Output of a DFT surrogate for real and hypothetical materials (not simulated directly):

[an ML model of the study of a defect (r2SCAN, against HSE06's band edges, with one trapped carrier's self-interaction removed)] Ge3N4 (space group P31c), Al on Ge's site (remark: further charges may be stable): defect formation energy for a midgap Fermi level, minimized over the allowed atomic chemical potentials = 0.6 eV
[ML-r2SCAN with HSE06 band edges] rhombohedral MgCN2 (space group R-3m), iron substituting for magnesium (Fe_Mg), in the growth that favours it most (remark: further charges may be stable): formation energy ΔEf with the Fermi level at the center of the bandgap = 2.1 eV
[ML-r2SCAN+rVV10 with HSE06 band edges] Sr2MgBiSb (space group Cmc21), interstitial H, in the growth that favours it most (remark: further charges may be stable): formation energy ΔEf with the Fermi level at the center of the bandgap = 1.1 eV
[ML-r2SCAN with HSE06 band edges] SmAcBe2O5 (space group Cc), interstitial O, in the growth that favours it most (remark: further charges may be stable): formation energy ΔEf with the Fermi level at the center of the bandgap = 0.8 eV
[ML-r2SCAN+rVV10 with HSE06 band edges] tetragonal CdZn3Se4 (space group P-4m2), lithium substituting for cadmium (Li_Cd), in the growth that favours it most (remark: further charges may be stable): formation energy ΔEf with the Fermi level at the center of the bandgap = -0.1 eV
[ML-r2SCAN with HSE06 band edges] SrSc2(SeO3)4 (space group P-1), Cl on O's site, in the growth that favours it most (remark: further charges may be stable): formation energy ΔEf with the Fermi level at the center of the bandgap = 1.9 eV
[ML-r2SCAN with HSE06 band edges] tetragonal CuGa2AsS2 (space group I-4m2), nickel substituting for arsenic (Ni_As), in the growth that favours it most (remark: further charges may be stable): formation energy ΔEf with the Fermi level at the center of the bandgap = 1.4 eV
[ML-r2SCAN+rVV10 with HSE06 band edges] tetragonal HgGe2S4 (space group I4/m), sulfur-site vacancy (V_S), in the growth that favours it most (remark: further charges may be stable): formation energy ΔEf with the Fermi level at the center of the bandgap = 1.0 eV
[ML-r2SCAN with HSE06 band edges] tetragonal NbO(AsO4) (space group P4/n), fluorine substituting for oxygen (F_O), in the growth that favours it most (remark: further charges may be stable): formation energy ΔEf with the Fermi level at the center of the bandgap = -0.3 eV
[an ML model of the study of a defect (r2SCAN+rVV10, against HSE06's band edges)] tetragonal HgBeTe2 (space group P-42c), hydrogen interstitial defect (H_i) (remark: further charges may be stable): defect formation energy for a midgap Fermi level, minimized over the allowed atomic chemical potentials = 1.8 eV
[ML-r2SCAN with HSE06 band edges] orthorhombic BeInGaO4 (space group Cmcm), titanium substituting for gallium (Ti_Ga), in the growth that favours it most (remark: further charges may be stable): formation energy ΔEf with the Fermi level at the center of the bandgap = -0.7 eV
[ML-r2SCAN with HSE06 band edges] cubic Fr2KAgF6 (space group Fm-3m), fluorine-site vacancy (V_F), in the growth that favours it most (remark: further charges may be stable): formation energy ΔEf with the Fermi level at the center of the bandgap = 0.4 eV
[ML-r2SCAN+rVV10 with HSE06 band edges] monoclinic Zn4(P2S6)3 (space group C2/m), hydrogen interstitial defect (H_i), in the growth that favours it most (remark: further charges may be stable): formation energy ΔEf with the Fermi level at the center of the bandgap = 1.3 eV
[an ML model of the study of a defect (r2SCAN+rVV10, against HSE06's band edges)] tetragonal Ag2MgGeTe4 (space group I-42m), magnesium interstitial (Mg_i) (remark: further charges may be stable): defect formation energy for a midgap Fermi level, minimized over the allowed atomic chemical potentials = 1.8 eV
[an ML model of the study of a defect (r2SCAN, against HSE06's band edges)] orthorhombic Si (space group Cmcm), substitutional sulfur impurity (S_Si) (remark: further charges may be stable): defect formation energy for a midgap Fermi level, minimized over the allowed atomic chemical potentials = 2.3 eV
[ML-r2SCAN with HSE06 band edges] tetragonal Ca2ZnN2 (space group I4/mmm), calcium interstitial (Ca_i), in the growth that favours it most (remark: further charges may be stable): formation energy ΔEf with the Fermi level at the center of the bandgap = 3.2 eV
[ML-r2SCAN+rVV10 with HSE06 band edges] trigonal BeCdS2 (space group P3m1), cadmium interstitial (Cd_i), in the growth that favours it most (remark: further charges may be stable): formation energy ΔEf with the Fermi level at the center of the bandgap = 2.2 eV
[ML-r2SCAN with HSE06 band edges] tetragonal MgHgZn2S4 (space group I-42m), aluminum substituting for zinc (Al_Zn), in the growth that favours it most (remark: further charges may be stable): formation energy ΔEf with the Fermi level at the center of the bandgap = -0.1 eV
[ML-r2SCAN with HSE06 band edges] orthorhombic Ga2Bi4Se2S7 (space group Cmc2_1), gallium-site vacancy (V_Ga), in the growth that favours it most (remark: further charges may be stable): formation energy ΔEf with the Fermi level at the center of the bandgap = 1.0 eV
[ML-r2SCAN with HSE06 band edges] triclinic Nb2MoO8 (space group P1), nitrogen substituting for oxygen (N_O), in the growth that favours it most (remark: further charges may be stable): formation energy ΔEf with the Fermi level at the center of the bandgap = 3.9 eV
[ML-r2SCAN with HSE06 band edges] BaSi7P10 (space group P1), P vacancy, in the growth that favours it most (remark: further charges may be stable): formation energy ΔEf with the Fermi level at the center of the bandgap = 1.2 eV
[ML-r2SCAN with HSE06 band edges] SrY2O4 (space group Cmcm), Mo on Y's site, in the growth that favours it most (remark: further charges may be stable): formation energy ΔEf with the Fermi level at the center of the bandgap = -0.3 eV
[ML-r2SCAN+rVV10 with HSE06 band edges] monoclinic Hf2TeS6 (space group C2/m), arsenic substituting for tellurium (As_Te), in the growth that favours it most (remark: further charges may be stable): formation energy ΔEf with the Fermi level at the center of the bandgap = 0.3 eV
[ML-r2SCAN with HSE06 band edges] YAlN2 (space group P3m1), Y vacancy, in the growth that favours it most (remark: further charges may be stable): formation energy ΔEf with the Fermi level at the center of the bandgap = 4.3 eV
[ML-r2SCAN+rVV10 with HSE06 band edges] rhombohedral HgIn4As4Se (space group R3m), zirconium substituting for indium (Zr_In), in the growth that favours it most (remark: further charges may be stable): formation energy ΔEf with the Fermi level at the center of the bandgap = 1.3 eV
[ML-r2SCAN with HSE06 band edges] cubic BeSe2 (space group Pa-3), fluorine substituting for selenium (F_Se), in the growth that favours it most (remark: further charges may be stable): formation energy ΔEf with the Fermi level at the center of the bandgap = 1.3 eV
[ML-r2SCAN with HSE06 band edges] monoclinic RuSbTe (space group P2_1/c), selenium substituting for tellurium (Se_Te), in the growth that favours it most (remark: further charges may be stable): formation energy ΔEf with the Fermi level at the center of the bandgap = 0.2 eV
[ML-r2SCAN+rVV10 with HSE06 band edges] HfNI (space group P4/nmm), N on I's site, in the growth that favours it most (remark: further charges may be stable): formation energy ΔEf with the Fermi level at the center of the bandgap = 3.0 eV
[ML-r2SCAN with HSE06 band edges] trigonal SrLa4Ti4O15 (space group P-3c1), hydrogen interstitial defect (H_i), in the growth that favours it most (remark: further charges may be stable): formation energy ΔEf with the Fermi level at the center of the bandgap = 0.3 eV
[ML-r2SCAN with HSE06 band edges] CuHg2InS4 (space group Pmn21), P on S's site, in the growth that favours it most (remark: further charges may be stable): formation energy ΔEf with the Fermi level at the center of the bandgap = 1.3 eV
[an ML model of the study of a defect (r2SCAN, against HSE06's band edges, with one trapped carrier's self-interaction removed)] monoclinic Sn3GeO5 (space group P2_1), gallium substituting for germanium (Ga_Ge) (remark: further charges may be stable): defect formation energy for a midgap Fermi level, minimized over the allowed atomic chemical potentials = -0.2 eV
[an ML model of the study of a defect (r2SCAN+rVV10, against HSE06's band edges, with one trapped carrier's self-interaction removed)] tetragonal Ga4SnSb2Te (space group I-4), germanium substituting for tellurium (Ge_Te) (remark: further charges may be stable): defect formation energy for a midgap Fermi level, minimized over the allowed atomic chemical potentials = 0.5 eV